The (110) surface of Fe65Ni6Ir9 (Pccn) was studied in ML-r²SCAN, where its work function equals 4.33 eV. YNpRh$_3$Se$_3$O$_{15}$ (R3m) was studied in ML-r²SCAN, where its formation energy equals -1.58 eV/atom. Ti on Y's site in Y2TeS2 (Immm) (in the growth that favours it most) was studied in ML-r2SCAN with HSE06 band edges (remark: further charges may be stable), where its formation energy with Fermi level in mid gap equals 0.87 eV. The (10-2) surface plane of SrMn(SiO$_3$)$_2$ (P-1) was studied in ML-r2SCAN+U, where its surface energy equals 0.84 J/m2.